Surrogate-model predictions

Task: estimate the surrogate r²SCAN+rVV10 result for fcc Co(111) on top of HfB₁₂(111).
Answer: work of interfacial separation 5.6 J/m²

Q: What does surrogate r²SCAN+rVV10 give for a CuZn(110)/BaO-terminated cubic perovskite-structured BaTiO₃(001) stack (remark: this method failed a lab check: a work of adhesion's change between two substrates)?
A: The work of separation (WoS) is 0.7 J/m².